| crystal | symmetry | case | method | remark | result |
|---|---|---|---|---|---|
| a-Ta0.69Hf0.21Ba0.1Ox | - | - | ML-r2SCAN+rVV10 | a learned potential made the glass | formation energy E_f -3.22 eV per atom |
| Y4MgSi3 | #140 | - | ML-r2SCAN | - | shear modulus G 48.0 GPa |
| PdS2O5 | #15 | (100) surface, from the bulk band edges | ML-r2SCAN+rVV10 | - | ionisation energy 5.95 eV |
| Ni2Ga3/4H-SiC(000-1) Schottky contact | - | - | ML-r2SCAN with HSE06 band edges | this method failed a lab check | electron injection barrier 1.49 eV |
| Ti3Zr20Al6 | #225 | - | ML-r2SCAN | - | room-temperature resistivity 195 micro-ohm cm |
| C26H18Br4HgN4O2 | #2 | - | ML-r2SCAN+rVV10 | - | conduction-band effective mass 5.5 m0 |
| Pd3ZnIn4 | #229 | - | ML-r2SCAN+rVV10 | - | formation energy per atom -0.38 eV per atom |
| Na3Zn2CrO6 | #12 | - | ML-HSE06 | - | predicted band gap 1.53 eV |